At the ML-r2SCAN+rVV10 with HSE06 band edges level, Au(001) on YTaO4(−111) (M′-fergusonite structure) shows an electron Schottky barrier of 2.30 eV.
According to ML-r2SCAN+rVV10 with HSE06 band edges, the Sn(100)/MgO(110) (rock salt structure) interface has an electron Schottky barrier of 2.94 eV.
According to ML-r2SCAN+rVV10 with HSE06 band edges, Sc(0001) on Zr-ended CaZrO3(010) (orthorhombic perovskite structure) has an electron Schottky barrier of 1.00 eV.
According to ML-r2SCAN+rVV10 with HSE06 band edges, the Os(0001)/KTaO₃(110) (cubic perovskite structure) interface has an electron Schottky barrier of 0.00 eV.
According to ML-r2SCAN+rVV10 with HSE06 band edges, Na(110) on Hf-ended SrHfO3(101) (orthorhombic perovskite structure) has an electron Schottky barrier of 1.03 eV.
According to ML-r2SCAN+rVV10 with HSE06 band edges, the Co(0001)/BeAl₂O₄(100) (olivine structure) interface has an electron Schottky barrier of 5.12 eV.
According to ML-r2SCAN+rVV10 with HSE06 band edges, the CuPd(110)/LiF(001) (rock salt structure) interface has an electron Schottky barrier of 6.39 eV.
According to ML-r2SCAN+rVV10 with HSE06 band edges, Al(001) on LaAlO3(10−14) (rhombohedral perovskite structure) has an electron Schottky barrier of 1.03 eV.
According to ML-r2SCAN+rVV10 with HSE06 band edges, the Pb(001)/Si₃N₄(0001) (β-silicon nitride structure) interface has an electron Schottky barrier of 3.75 eV.
According to ML-r2SCAN+rVV10 with HSE06 band edges, the Au(001)/Y₂SiO₅(−111) (X2 oxyorthosilicate structure) interface has an electron Schottky barrier of 3.73 eV.
According to ML-r2SCAN+rVV10 with HSE06 band edges, the Au(001)/BaF₂(111) (fluorite structure) interface has an electron Schottky barrier of 4.36 eV.
According to ML-r2SCAN+rVV10 with HSE06 band edges, the Pt(001)/CaTiO₃(001) (orthorhombic perovskite structure) interface has an electron Schottky barrier of 0.82 eV.
According to ML-r2SCAN+rVV10 with HSE06 band edges, the Cu(111)/MgO(001) (rock salt structure) interface has an electron Schottky barrier of 3.74 eV.
At the ML-r2SCAN+rVV10 with HSE06 band edges level, CuAu(101) on HfO2(210) (polar orthorhombic hafnia structure) shows an electron Schottky barrier of 2.97 eV.
According to ML-r2SCAN+rVV10 with HSE06 band edges, the NiAl(110)/MgAl₂O₄(001) (spinel structure) interface has an electron Schottky barrier of 3.29 eV.
According to ML-r2SCAN+rVV10 with HSE06 band edges, the Zr(0001)/LiF(001) (rock salt structure) interface has an electron Schottky barrier of 4.80 eV.
According to ML-r2SCAN+rVV10 with HSE06 band edges, the Ag(111)/Si-terminated La₂SiO₅(010) (X1 oxyorthosilicate structure) interface has an electron Schottky barrier of 2.43 eV.
According to ML-r2SCAN+rVV10 with HSE06 band edges, the K(110)/LiTaO₃(10−10) (lithium niobate structure) interface has an electron Schottky barrier of 0.27 eV.
According to ML-r2SCAN+rVV10 with HSE06 band edges, Ag(001) on LiAlO2(100) (γ-LiAlO2 structure) has an electron Schottky barrier of 2.30 eV.
According to ML-r2SCAN+rVV10 with HSE06 band edges, Pt(001) on YAlO3(001) (orthorhombic perovskite structure) has an electron Schottky barrier of 4.24 eV.
At the ML-r2SCAN+rVV10 with HSE06 band edges level, the In(101)/Si-terminated La₂SiO₅(010) (X1 oxyorthosilicate structure) interface shows an electron Schottky barrier of 1.96 eV.
At the ML-r2SCAN+rVV10 with HSE06 band edges level, the CuPd(110)/CaO(110) (rock salt structure) interface shows an electron Schottky barrier of 2.59 eV.
At the ML-r2SCAN+rVV10 with HSE06 band edges level, the Ce(111)/KBr(110) (rock salt structure) interface shows an electron Schottky barrier of 1.09 eV.
At the ML-r2SCAN+rVV10 with HSE06 band edges level, the Cu(001)/ScPO₄(100) (zircon structure) interface shows an electron Schottky barrier of 1.96 eV.
According to ML-r2SCAN+rVV10 with HSE06 band edges, the Ru(0001)/LiYF₄(112) (scheelite structure) interface has an electron Schottky barrier of 4.23 eV.
At the ML-r2SCAN+rVV10 with HSE06 band edges level, the Cu(001)/Na₂O(111) (antifluorite structure) interface shows an electron Schottky barrier of 2.47 eV.
According to ML-r2SCAN+rVV10 with HSE06 band edges, the Tl(0001)/SnO₂(100) (rutile structure) interface has an electron Schottky barrier of -0.70 eV.
According to ML-r2SCAN+rVV10 with HSE06 band edges, the Pb(111)/TeO₂(100) (paratellurite structure) interface has an electron Schottky barrier of 1.59 eV.
According to ML-r2SCAN+rVV10 with HSE06 band edges, Cd(0001) on YF3(111) (β-YF3 structure) has an electron Schottky barrier of 3.86 eV.
According to ML-r2SCAN+rVV10 with HSE06 band edges, the Ir(001)/BaF₂(111) (fluorite structure) interface has an electron Schottky barrier of 4.16 eV.
At the ML-r2SCAN+rVV10 with HSE06 band edges level, the Pd(001)/Ta₃N₅(011) (pseudobrookite structure) interface shows an electron Schottky barrier of 0.55 eV.
According to ML-r2SCAN+rVV10 with HSE06 band edges, the TiN(001)/KBr(110) (rock salt structure) interface has an electron Schottky barrier of 1.32 eV.